These calculated values have been blurred a little, so none is exact.

Result for a Ta-on-Hf substitution neighboring a N-on-O substitution in ZrHfO4 (Pc, monoclinic, modeled as an ordered alloy) (remark: some electrons of N_O–Ta_Hf(-4) may be the host's own), approximate HSE06 level, E_c − ε(−4/−2): 0.11 eV.
Modelling crystalline Hf3TiN4 on amorphous Al2O3 with 4.5 O/nm² between them (remark: a learned potential made the glass; doubtful) with approximate r2SCAN with HSE06 band edges, one finds that the barrier height Φ_Bp is 3.7 eV.
Applied to F in an interstitial position neighboring an Al-on-Si substitution in 4H-SiC, approximate r2SCAN gives the ε(−2/0) − E_v as 0.96 eV.
Within the approximate r2SCAN+rVV10 approximation, the work of separation for a film of monoclinic Al2O3(100) on hexagonal BeO(10-10) takes the value 0.3 J/m^2.
Checked the approximate HSE06 migration barrier within the (0 0 1) plane for diffusion of the N_C-V_C complex in 4H-SiC (-1 charge state) and got 3.84 eV.
The binding energy E_b (positive means attraction) for neutral defects that approximate HSE06 assigns to a vacancy on the Si sublattice neighboring a P-on-Si substitution in HfSiO4 (I41/amd, tetragonal) (remark: P_Si–v_Si can rearrange into a lower defect; v_Si(0) can rearrange into a lower defect; v_Si can rearrange into a lower defect) is 4.70 eV.
In approximate r2SCAN, the upper bound on the migration barrier in the (0 0 1) plane associated with diffusion of interstitial F in ordered crystalline ZnGaInO4 (-1 charge state) is 1.5 eV.
For reference, the approximate HSE06 binding energy E_b (positive means attraction) for neutral defects for a P-on-Si substitution neighboring a N-on-O substitution in quartz (SiO2) (P3221, trigonal) is 5.84 eV.
For a Zr-on-Hf substitution neighboring a La-on-Hf substitution in m-HfO2 (remark: the host may rearrange around La_Hf(+2)), the binding energy E_b (positive means attraction) for (La_Hf-Zr_Hf)^+2 formed from La_Hf^+2 + Zr_Hf^0 expected from approximate HSE06 is about -0.36 eV.
